1. cubic W (space group #223), dilute Sn dopant: ML-r²SCAN heat of solution from its element 1.64 eV